About these data: all values are estimated by a machine-learned model of the named method and are neither calculated nor measured. Some random noise has been added.

The short answer is that the surrogate HSE complex binding energy (neutral defects, positive means attraction) for an As dopant on a Hf site neighboring a Sc interstitial (As_Hf–Sc_i) in zircon-type hafnium silicate is about 4.9 eV.
Using surrogate r²SCAN, we find that the interface segregation energy (lowest-energy interface site minus semiconductor bulk site) for the Zr₀.₉Y₀.₁O₁.₉₅/Si (100) heterointerface hosting the Cu interstitial (remark: an idealized interface; a learned potential made the glass) is about -0.2 eV.
Checked the surrogate r2SCAN+rVV10 relaxed separation work for an overlayer of Pt (001) on BiOCl (001) (matlockite structure) with F impurities at 6.6e14 cm⁻² at the buried interface (remark: this method failed a lab check: a work of adhesion's change between two substrates) and got 0.78 J/m^2.
Property: relaxed separation work; system: a layer of Cu (111) on a substrate of MoO₃ (100) (molybdite structure) with H at a coverage of 0.33 ML sandwiched between them (remark: not checked against measurements); surrogate r²SCAN value: 0.5 J/m^2.
Using surrogate HSE, we find that the complex binding energy (isolated defects minus complex) for neutral defects for interstitial Li next to interstitial W in zinc-blende SiGe (F-43m, an ordered alloy) is about 0.6 eV.
The surrogate HSE prediction for the complex binding energy for neutral defects (positive means attraction) of the Sr_Ge–Br_O center in rutile GeO₂ is about 3.9 eV.
Method: surrogate HSE; property: binding energy of the added interstitial; structure: the Sc interstitial trapped by a vacancy whose nearest neighbours include two Se in diamond cubic Si (Fd-3m) (remark: all defects neutral); value: about 2.5 eV.
According to surrogate HSE, the complex binding energy for neutral defects (isolated defects minus complex) for a Ti–Fe defect pair (Ti_B–Fe_i) in h-BN (P63/mmc) equals 2.2 eV.
The surrogate r²SCAN number for the segregation energy (minimum dopant energy over interface sites minus its energy within the semiconductor) of substitutional P on the Ge site at the TaC (rock salt)/Ge (100) interface (remark: an idealized interface) is about -1.2 eV.
At the surrogate HSE level, the association energy for neutral pair from neutral constituents (> 0 is attractive) for a Te substitutional on F complexed with a vacant Ca site (Te_F–Va_Ca) in cubic CaF2 is 6.5 eV.
The surrogate r²SCAN result for the interface segregation energy (referenced to the dopant inside the semiconductor, negative if the best interface site attracts it) of an extra Mo atom between lattice sites sitting between the YIn₃ film and the Si (110) surface (remark: an idealized interface) is -1.3 eV.
For the association energy for neutral defects (isolated defects minus complex) for a Li–P defect pair ($\mathrm{Li_{i}}$–$\mathrm{P_{Ge}}$) in zinc-blende Si$_{0.5}$Ge$_{0.5}$ (long-range-ordered alloy), the surrogate HSE value is 0.2 eV.
For reference, the surrogate HSE complex binding energy for neutral defects (positive = bound) for vanadium at an interstitial site adjacent to ruthenium at an interstitial site in diamond cubic silicon is 1.03 eV.
Checked the surrogate r²SCAN segregation energy (dopant energy at the best interface site minus that inside the semiconductor) for P substituting for Si at the junction of Al₂Hf₂O₇ and Si (100) (remark: an idealized interface; a learned potential made the glass) and got -1.02 eV.
